Task: estimate the ML-r2SCAN+U result for Cs3Li2TiBr9 (space group I4_122, no. 98).
Answer: effective mass of holes 2.1 m_e

Q: What does ML-r2SCAN give for Br solute in Ti at 900 K?
A: The Gibbs free energy of grain boundary segregation is -0.5 eV.

Q: What does ML-r2SCAN on a learned potential's paths give for La vacancy (Va_La) diffusion in LaAlS3 (space group Pm-3m, no. 221) (ion charge: 3, path: the easiest)?
A: The activation energy for migration is 2.5 eV.

Task: estimate the ML-G0W0 with spin-orbit coupling result for CeZr11O24 (space group P1, no. 1).
Answer: estimated VBM–CBM gap 4.3 eV

Q: What does ML-r2SCAN+rVV10 give for La0.57Si0.35B0.08O0.67N0.67 glass (remark: a learned potential made the glass)?
A: The ρ is 5.2 g cm⁻³.

Task: estimate the ML-HSE06 + spin-orbit coupling result for Zn0.0625Mg0.9375S0.875Se0.125/GaAs on GaAs(001) (remark: this method failed a lab check).
Answer: conduction band discontinuity ΔEc (positive if higher in the second layer) -0.5 eV

Q: What does ML-r2SCAN give for Ta2C on Ga2AsSb(001)?
A: The γ_int is 1.3 J m⁻².

Task: estimate the ML-r2SCAN result for CaTiPd4Zn2 (space group Aem2, no. 39).
Answer: rigidity modulus 35 GPa